# Predictions of a model fitted to DFT for materials that may not exist (not calculations)

SrSi/c-BN (001) | ML-r2SCAN with HSE06 band edges (remark: this method failed a lab check) | electron barrier: 2.8 eV
Nb₃In/AlGaN₂ (101̄0) | ML-r2SCAN with HSE06 band edges (remark: this method failed a lab check) | electron barrier: 1.8 eV
Pd5In3 on Si(111), with segregated S | ML-r2SCAN with HSE06 band edges (remark: this method failed a lab check) | electron barrier: 0.5 eV
PtSn2 on BP(001) | ML-r2SCAN with HSE06 band edges (remark: this method failed a lab check) | electron barrier: 1.2 eV
WRh₃/Ge (110) | ML-r2SCAN with HSE06 band edges (remark: this method failed a lab check) | electron barrier: 0.6 eV
Ru/H-terminated diamond (110) | ML-r2SCAN with HSE06 band edges (remark: this method failed a lab check) | electron barrier: 4.9 eV
HfRh₃/AlSb (001) | ML-r2SCAN with HSE06 band edges (remark: this method failed a lab check) | electron barrier: 1.0 eV
Ti3Au on H-terminated diamond(110) | ML-r2SCAN with HSE06 band edges (remark: this method failed a lab check) | electron barrier: 4.8 eV
Ta₂Co/diamond (110) | ML-r2SCAN with HSE06 band edges (remark: this method failed a lab check) | electron barrier: 4.3 eV
WN on ZnSe(001) | ML-r2SCAN with HSE06 band edges (remark: this method failed a lab check) | electron barrier: 1.2 eV
TaS2 on 3C-SiC(001) | ML-r2SCAN with HSE06 band edges (remark: this method failed a lab check) | electron barrier: 0.0 eV
α-FeSi₂/ZnO (101̄0) | ML-r2SCAN with HSE06 band edges (remark: this method failed a lab check) | electron barrier: -0.1 eV
TiPdGe/Ga₂AsSb (001) | ML-r2SCAN with HSE06 band edges (remark: this method failed a lab check) | electron barrier: 0.1 eV
HfRu/AlSb (110) | ML-r2SCAN with HSE06 band edges (remark: this method failed a lab check) | electron barrier: 0.9 eV
RuSb on Si(001) | ML-r2SCAN with HSE06 band edges (remark: this method failed a lab check) | electron barrier: 0.5 eV
TaGe₂/InAs (001) | ML-r2SCAN with HSE06 band edges (remark: this method failed a lab check) | electron barrier: -0.4 eV
Y₅Si₃/AlGaN₂ (101̄0) | ML-r2SCAN with HSE06 band edges (remark: this method failed a lab check) | electron barrier: 1.7 eV
Mg2La on Ge(110) | ML-r2SCAN with HSE06 band edges (remark: this method failed a lab check) | electron barrier: 0.6 eV
Sc₃In/AlGaN₂ (0001) | ML-r2SCAN with HSE06 band edges (remark: this method failed a lab check) | electron barrier: 1.4 eV
HfSi on GaN(10-10) | ML-r2SCAN with HSE06 band edges (remark: this method failed a lab check) | electron barrier: 0.7 eV
RhAs on Si(111), with segregated Sn | ML-r2SCAN with HSE06 band edges (remark: this method failed a lab check) | electron barrier: 0.6 eV
TiIr on 6H-SiC(0001) | ML-r2SCAN with HSE06 band edges (remark: this method failed a lab check) | electron barrier: 1.0 eV
TaRh₃/CdZnTe₂ (110) | ML-r2SCAN with HSE06 band edges (remark: this method failed a lab check) | electron barrier: 0.6 eV
TaNi₂Ga/O-terminated diamond (110) | ML-r2SCAN with HSE06 band edges (remark: this method failed a lab check) | electron barrier: 3.3 eV
Sr/β-Ga₂O₃ (100) | ML-r2SCAN with HSE06 band edges (remark: this method failed a lab check) | electron barrier: 0.0 eV
Pd₂As/Ge (111) | ML-r2SCAN with HSE06 band edges (remark: this method failed a lab check) | electron barrier: 0.6 eV
ZrCu5 on Cd2SeTe(001) | ML-r2SCAN with HSE06 band edges (remark: this method failed a lab check) | electron barrier: 0.0 eV
Pd₂B/6H-SiC (0001) | ML-r2SCAN with HSE06 band edges (remark: this method failed a lab check) | electron barrier: 1.3 eV
Ni₃B/GaN (0001̄) | ML-r2SCAN with HSE06 band edges (remark: this method failed a lab check) | electron barrier: 0.7 eV
HfC/c-BN (110) | ML-r2SCAN with HSE06 band edges (remark: this method failed a lab check) | electron barrier: 3.2 eV
HfB₂/AlGaN₂ (101̄0) | ML-r2SCAN with HSE06 band edges (remark: this method failed a lab check) | electron barrier: 1.7 eV
Pt₃Ga/F-terminated diamond (001) | ML-r2SCAN with HSE06 band edges (remark: this method failed a lab check) | electron barrier: 1.9 eV